tetragonal LaNiGeN (110) (P4/nmm)
functional: ML-r2SCAN meta-GGA
WF: 3.03 eV

rhombohedral Ce6MgS12 (10-14) (R-3)
functional: ML-r2SCAN+rVV10
WF: 5.36 eV

tetragonal V3Te (110) (I-4)
functional: ML-r2SCAN meta-GGA
WF: 3.73 eV

orthorhombic Sm2Y4Ta3Zn6Co3 (010) (Cmm2)
functional: ML-r2SCAN meta-GGA
WF: 2.99 eV

tetragonal FeNiC2 (103) (P4/mmm)
functional: ML-r2SCAN meta-GGA
WF: 4.72 eV

hexagonal TbWSn (11-20) (P6_3/mmc)
functional: ML-r2SCAN meta-GGA
WF: 3.91 eV

rhombohedral La4As3 (10-17) (R-3m)
functional: ML-r2SCAN+rVV10
WF: 2.98 eV

W3MoC4 (P-6m2), (21-31) surface
functional: ML-r2SCAN meta-GGA
WF: 4.46 eV

hexagonal Pd2BiV (11-22) (P-6m2)
functional: ML-r2SCAN+rVV10
WF: 4.33 eV

monoclinic Hf6Ce2N (001) (C2/m)
functional: ML-r2SCAN meta-GGA
WF: 3.36 eV

LaOsGe3 (I4mm), (110) surface
functional: ML-r2SCAN meta-GGA
WF: 4.03 eV

hexagonal TlNbSe2 (10-10) (P-6m2)
functional: ML-r2SCAN+D4
WF: 4.14 eV